Rough figures, taken from calculations and perturbed at random.

Method: approximate DFT (r2SCAN); property: 3D migration barrier; structure: vacancy-mediated Zr diffusion on the In sublattice in zincblende indium(III) phosphide (F-43m, charge state -2); value: 1.6 eV.
Approximate r2SCAN+rVV10 with HSE06 band edges conduction band offset ΔEc (positive if lower in ZrSe₃) for Pmc21 AlInN2(100) [wurtzite (11-20)] on P21/m ZrSe3(001): about 1.87 eV.
If you need the energy at the Al site in bulk AlN relative to the main interface site for Si in place of Al or Ga at the interface of AlN on GaN(0001) (2.85×10¹⁴ per cm²), approximate DFT (r2SCAN) gives 0.51 eV.
With approximate DFT (r2SCAN), the unrelaxed interfacial separation energy per unit area for the interface between crystalline ScTaC₂ and amorphous Al₂O₃, with 2 interfacial O atoms per nm² (remark: a learned potential made the glass) is about 3.89 J/m^2.
Within approximate hybrid DFT (HSE06), the ΔE vs. main interface site (Ge site, Ge interior) for gallium occupying Ge or Si lattice sites at the interface of germanium on (001)-oriented silicon (at a coverage of 1.69 × 10¹⁴ atoms cm⁻²) comes to -0.14 eV.
We consider magnesium occupying Ge or Si lattice sites at the interface of germanium on (001)-oriented silicon (at a coverage of 0.84 × 10¹⁴ atoms cm⁻²), for which the approximate DFT (r2SCAN) ΔE_seg (bulk Si → interface) is -1.0 eV.
Method: approximate r2SCAN+rVV10; property: ideal work of separation; structure: cubic VN(100)/tetragonal FeGa₃(001) (remark: this method failed a lab check: work of separation); value: about 1.35 J/m^2.
For Co3Si on amorphous HfO2 (remark: a learned potential made the glass), the unrelaxed interfacial separation energy per unit area expected from approximate DFT (r2SCAN) is about 1.8 J/m^2.
Approximate DFT (r2SCAN) most negative segregation energy for the Ba impurity in Au at T = 550 K: -1.96 eV.
What does approximate hybrid DFT (HSE06) give for the ΔE_seg (bulk Si → interface) of C in place of Ge or Si at the interface of Si0.75Ge0.25 on Si(110) (1.19×10¹⁴ per cm²) (remark: the alloy is an ordered stand-in)? -0.05 eV.
The approximate r2SCAN+rVV10 with HSE06 band edges number for the conduction band offset ΔEc (positive if lower in Bi₂Te₃) of rhombohedral Bi₂Te₃(0001) covered by InSe(0001) (P6₃/mmc) is about 0.7 eV.
If approximate DFT (r2SCAN) is used for interstitial copper at the interface of germanium grown on (110)-oriented silicon (at a coverage of 0.8 × 10¹⁴ atoms cm⁻²) (remark: another sort of site lies lower), the resulting ΔE_seg (bulk Si → interface) is -0.03 eV.
In this work, the change in n-type Schottky barrier height for In for Ge in the film (site 11, with 4 Ti, 2 Ge and 1 Si as neighbours) at a contact of amorphous Ti0.50(Si,Ge)0.50 on Si0.5Ge0.5, wide sample 4 at the approximate r2SCAN (VASP, unrelaxed, spin orbit: False) level is about -0.11 eV.
For reference, the approximate DFT (r2SCAN) E(interstitial in Si interior) − E(main interface site) for interstitial hydrogen at the interface of germanium grown on (110)-oriented silicon (at a coverage of 1.59 × 10¹⁴ atoms cm⁻²) is -0.02 eV.
